Estimated by a model fitted to DFT

Interstitial Cr beside Cd substituting for Al in α-Al2O3 was studied in ML-HSE06 (remark: shallow levels aren't counted), where its position of the +1/0 level above the VBM equals 3.96 eV. Within estimated HSE06, N occupying one O site in the first coordination shell of a single Ba atom replacing Zn in crystalline InGaZnO4, with Ga and Zn ordered in rows (remark: shallow levels aren't counted) is found to have a transition level above valence band (+2/0) of 1.28 eV. Within ML-predicted HSE06, Ba on Si's site next to P on O's site in hafnon (HfSiO4) (remark: shallow levels aren't counted) is found to have a +1/-1 charge-state transition energy above the VBM of 3.54 eV. Zn on Si's site next to a vacancy of O in zircon, ZrSiO4 was studied in estimated HSE06 (remark: shallow levels aren't counted), where its ε(0/-2) above the valence band maximum equals 4.35 eV. The nearest-neighbour configuration of O on the C sublattice and the Cl_i defect in 4H-SiC (P63mc) was studied in ML-predicted HSE06 (remark: shallow levels aren't counted), where its transition level above valence band (+1/-1) equals 2.94 eV. Within ML-estimated HSE06, the Mn_Zr-H_i complex in monoclinic ZrO2 (P21/c) (remark: shallow levels aren't counted) is found to have a transition level above valence band (-1/-3) of 4.56 eV. A nearest-neighbor pair of silicon replacing an indium atom and manganese on the indium site in bixbyite In2O3 (Ia-3) was studied in surrogate HSE06 (remark: shallow levels aren't counted), where its ε(+2/+1) referenced to the valence band edge equals 1.27 eV. The Si_C-Co_i pair in diamond was studied in ML-predicted HSE06 (remark: shallow levels aren't counted), where its 0/-1 charge-state transition energy above the VBM equals 4.42 eV. Within estimated HSE06, the Ga_Sc-C_i pair in cubic Sc2O3 (Ia-3) (remark: shallow levels aren't counted) is found to have an energy of the +4/+2 transition above the valence band top of 2.34 eV. Indium replacing a germanium atom paired with a zinc atom occupying a germanium site in germanium was studied in estimated HSE06 (remark: shallow levels aren't counted), where its -2/-3 thermodynamic level (from VBM) equals 0.61 eV. Hf on Mg's site next to interstitial Cu in rock-salt MgO was studied in ML-predicted HSE06 (remark: shallow levels aren't counted), where its E(+3/+1) − E_VBM equals 4.6 eV. A Zr_Al substitution beside a Ga atom occupying a N site in w-AlN was studied in ML-predicted HSE06 (remark: shallow levels aren't counted), where its E(+4/+3) − E_VBM equals 0.53 eV.